Task: estimate the ML-r2SCAN result for Ca3 Ga3 Mg1 [C2/m, #12].
Answer: plasma frequency 3.0 eV

Task: estimate the ML-r2SCAN result for Hf1 Mg15 [P6̄m2, #187].
Answer: plasma frequency 4.0 eV

Task: estimate the ML-r2SCAN result for Cu6 Ga8 Hf1 Ni9 Ta1 [P4/mmm, #123].
Answer: plasma frequency 4.1 eV

Task: estimate the ML-r2SCAN result for Ga2 In1 Y6 [Immm, #71].
Answer: plasma frequency 1.4 eV

Task: estimate the ML-r2SCAN result for Cu2 Sb1 Y5 [I4/mcm, #140].
Answer: plasma frequency 2.0 eV

Q: What does ML-r2SCAN give for B9 C2 N10 Th15 Zr9 [C2/m, #12]?
A: The plasma frequency is 2.6 eV.

Q: What does ML-r2SCAN give for Ca3 Ga2 Zn2 [P222₁, #17]?
A: The plasma frequency is 2.8 eV.

Task: estimate the ML-r2SCAN result for Pd1 Sn1 Zr1 [P4/nmm, #129].
Answer: plasma frequency 2.4 eV

Q: What does ML-r2SCAN give for Al1 Hf1 Pd1 Pt1 [F4̄3m, #216]?
A: The plasma frequency is 5.4 eV.

Q: What does ML-r2SCAN give for Ge2 In3 Sc3 Ta1 [P6̄2m, #189]?
A: The plasma frequency is 2.3 eV.

Q: What does ML-r2SCAN give for In10 Pd12 Pt1 Ru1 Y2 [Imma, #74]?
A: The plasma frequency is 3.3 eV.

Task: estimate the ML model of the bands' velocities (r²SCAN, with PBEsol's spin-orbit correction) result for Sb1 Sc3 Se1 Te2 Tl2 [P4/mmm, #123].
Answer: ħω_p (r²SCAN) 2.6 eV

Task: estimate the ML-r2SCAN result for Be6 Cu1 Ta2 [C2/m, #12].
Answer: plasma frequency 4.0 eV

Q: What does ML-r²SCAN+rVV10 give for Al9Zn3P8Pt12Au4 [C2/m]?
A: The plasma frequency is 3.3 eV.

Task: estimate the ML-r2SCAN result for Ni4 S2 Sc1 [C2, #5].
Answer: plasma frequency 1.9 eV

Q: What does ML-r2SCAN give for As1 Cr1 [Cmcm, #63]?
A: The plasma frequency is 2.3 eV.

Task: estimate the ML-r2SCAN result for Ga1 Pt1 Sr1 Zn2 [Imm2, #44].
Answer: plasma frequency 5.5 eV

Q: What does ML-r2SCAN give for Au3 Fe2 Ir3 Pd2 Ru3 [Pm, #6]?
A: The plasma frequency is 3.4 eV.

Q: What does ML-r2SCAN give for Ru8GeAs2 [C2/m]?
A: The plasma frequency is 3.1 eV.

Task: estimate the ML-r2SCAN result for C5 Mn3 Zn1 Zr9 [Cc, #9].
Answer: plasma frequency 1.5 eV

Task: estimate the ML-r2SCAN result for Co3 Cu4 Sc2 [Fmmm, #69].
Answer: plasma frequency 3.7 eV

Q: What does ML-r2SCAN give for Cu1 Pd1 Zn2 [Fm3̄m, #225]?
A: The plasma frequency is 8.9 eV.

Q: What does ML-r2SCAN give for Pt18 Sc10 Ti5 Zn3 [Pmm2, #25]?
A: The plasma frequency is 3.3 eV.

Q: What does ML-r2SCAN give for Ga1 Ni2 Pt2 [Immm, #71]?
A: The plasma frequency is 5.1 eV.

Task: estimate the ML-r²SCAN, from the Fermi surface result for S3 Sb8 [R3̄m, #166].
Answer: ⟨ħω_p⟩ 1.5 eV

Task: estimate the ML-r2SCAN result for W5Os2Ir5 [P2/m].
Answer: plasma frequency 5.1 eV

Q: What does ML-r2SCAN give for TiZn2 [P63/mmc]?
A: The plasma frequency is 2.9 eV.

Q: What does ML-r2SCAN give for Cr1 Mn1 Nb1 Ta1 [F4̄3m, #216]?
A: The plasma frequency is 5.7 eV.

Task: estimate the ML-r2SCAN result for Co6 P4 Zr1 [P6̄m2, #187].
Answer: plasma frequency 1.8 eV

Task: estimate the ML-r2SCAN result for La8AgSn2 [C2/m].
Answer: plasma frequency 2.1 eV

Q: What does ML-r2SCAN give for Sc6In5Si3Ru6 [P4/mmm]?
A: The plasma frequency is 2.5 eV.

Task: estimate the ML-r2SCAN result for Co1 Ir1 La1 Y1 [Amm2, #38].
Answer: plasma frequency 1.8 eV